Approximate values from a learned model for real and hypothetical materials (not first-principles results).

Formula  Symmetry  Theory  Energy of formation [eV per atom]
P2 V3 Zr3  #166  ML-r2SCAN  -0.81
Ti4Be2Zn2Co4Ir11  R-3m  ML-r2SCAN  -0.57
Co4 Pd1 Y1  #216  ML-r2SCAN  -0.14
Al2 As2 Cs1 O7 Rb1  #44  ML-r2SCAN  -2.31
Cs3 S8 Sn1 U3  #166  ML-r2SCAN+rVV10  -1.60
Cs1 F6 Li1 Si1  #149  ML-r2SCAN  -3.42
Ir1 Pd1 Ru1 Se6  #62  ML-r2SCAN+rVV10  -0.37
Cu1 Hf5 Ru4  #25  ML-r2SCAN  -0.67
Ni9 S8  #225  ML-rev-vdW-DF2  -0.47
Ca21 Hf3 O37 Re1 V1  #1  ML-r2SCAN  -3.09
P4 Pt1 W1  #10  ML-r2SCAN  -0.43
La5Nb  Cm  ML-r2SCAN  0.09